Machine-learning estimates, not calculations

* α-aluminum(III) oxide, (Be_Al–F_O) defect complex: estimated hybrid DFT (HSE06) binding energy Eb for Be_Al[-] + F_O[-] -> (Be_Al–F_O)[2-] (energy cost of separating the pair) 0.14 eV
* bixbyite diindium trioxide [No. 206], (O_In–V_In) defect complex: ML-estimated hybrid DFT (HSE06) binding energy Eb for O_In[2+] + V_In[+] -> (O_In–V_In)[3+] (energy cost of separating the pair) 0.94 eV
* aluminium nitride, (La_Al–O_i) defect complex: ML-estimated hybrid DFT (HSE06) binding energy Eb for La_Al[+] + O_i[0] -> (La_Al–O_i)[+] (energy cost of separating the pair) 0.84 eV
* baddeleyite-type hafnium(IV) oxide, (Nb_Hf–C_i) defect complex: estimated hybrid DFT (HSE06) binding energy Eb for Nb_Hf[0] + C_i[2-] -> (Nb_Hf–C_i)[2-] (energy cost of separating the pair) 0.75 eV
* 3C-carborundum, (Be_Si–Cr_i) defect complex: surrogate hybrid DFT (HSE06) binding energy Eb for neutral pair from neutral constituents (energy cost of separating the pair) 4.85 eV
* elemental silicon, (Pd_Si–Zn_Si) defect complex: ML-hybrid DFT (HSE06) binding energy Eb for EF at the CBM (energy cost of separating the pair) 0.55 eV
* indium monophosphide, (Cd_In–Ga_P) defect complex: ML-estimated hybrid DFT (HSE06) binding energy Eb for Cd_In[-] + Ga_P[+] -> (Cd_In–Ga_P)[0] (energy cost of separating the pair) 0.77 eV
* monoclinic zirconium(IV) oxide [No. 14], (Li_Zr–W_Zr) defect complex: estimated hybrid DFT (HSE06) binding energy Eb for Fermi level at the host's own trapped hole's level (energy cost of separating the pair) -0.19 eV
* diamond (carbon), (B_C–Cd_C) defect complex: ML-estimated hybrid DFT (HSE06) binding energy Eb for B_C[-] + Cd_C[-] -> (B_C–Cd_C)[2-] (energy cost of separating the pair) -0.99 eV
* β-trisilicon tetranitride [No. 176], (Li_Si–Sc_Si) defect complex: ML-predicted hybrid DFT (HSE06) binding energy Eb for neutral pair from neutral constituents (energy cost of separating the pair) 1.23 eV
* β-gallium sesquioxide, (N_O–O_i) defect complex: ML-estimated hybrid DFT (HSE06) binding energy Eb for N_O[3+] + O_i[+] -> (N_O–O_i)[4+] (energy cost of separating the pair) 1.32 eV
* gallium mononitride, (Cd_Ga–Zn_Ga) defect complex: ML-predicted hybrid DFT (HSE06) binding energy Eb for EF at the VBM (energy cost of separating the pair) 0.43 eV
* gallium monoarsenide, (V_As–Mn_i) defect complex: ML-estimated hybrid DFT (HSE06) binding energy Eb for V_As[-] + Mn_i[0] -> (V_As–Mn_i)[-] (energy cost of separating the pair) 1.49 eV
* zinc blende Si0.5Ge0.5, (B_Ge–Ta_Ge) defect complex, an ordered alloy: ML-estimated hybrid DFT (HSE06) binding energy Eb for B_Ge[-] + Ta_Ge[+] -> (B_Ge–Ta_Ge)[0] (energy cost of separating the pair) 0.32 eV
* ordered Hf0.5Zr0.5O2 [No. 7], (C_O–Na_Zr) defect complex, an ordered alloy: estimated hybrid DFT (HSE06) binding energy Eb for C_O[6+] + Na_Zr[3-] -> (C_O–Na_Zr)[3+] (energy cost of separating the pair) 4.08 eV
* InGaZnO4 [P2/m], Be on Zn's site next to Zn on Ga's site, an ordered alloy: ML-hybrid DFT (HSE06) binding energy Eb for EF at midgap (energy cost of separating the pair) 0.07 eV